Rough figures, taken from calculations and perturbed at random.

As for a substitutional boron impurity at the amorphous-Ti0.50Si0.50-on-Si contact (sample 26, atomic plane 2, Si site 2, first shell of 1 Ti and 4 Si), the segregation energy from the bulk with approximate r2SCAN (VASP, unrelaxed, k points: 4) comes out at -1.06 eV.
Using approximate r2SCAN meta-GGA, we find that the solute-vacancy binding energy (positive if they attract) for diffusion of the Mg_Ni-V_Ni complex in fcc nickel is 0.21 eV.
Using approximate HSE06 hybrid DFT, we find that the binding energy (positive if they attract) (between neutral defects) for the O_i–Zr_Hf center in o-hafnium(IV) oxide (Pca2_1) is 0.2 eV.
Approximate PBE0 puts the binding energy (positive if they attract) (Sr_La(-1) + v_O(+1) → Sr_La–v_O(0)) for the V_O–Sr_La center in rhombohedral lanthanum aluminium oxide (R-3c) at 0.53 eV.
For reference, the approximate r2SCAN+rVV10 work of separation for a WC(10-10)/HgI2(001) stack (remark: this method failed a lab check: work of separation) is about 0.00 J/m².
The approximate r2SCAN meta-GGA result for the migration barrier (in all three dimensions) of W migration by the vacancy mechanism in TiN (Fm-3m, rock-salt, on Ti's site, paired with a vacancy of Ti) is 4.56 eV.
At the approximate HSE06 hybrid DFT level, the conduction band offset (In0.5Al0.5P less In0.5Ga0.5P) for the In0.5Al0.5P/In0.5Ga0.5P(001) interface is about 0.36 eV.
If you need the binding energy (positive if they attract) (Fermi level at the conduction band's bottom) for the N_O–F_O center in rutile tin(IV) oxide (P4_2/mnm), approximate HSE06 hybrid DFT gives about 0.39 eV.
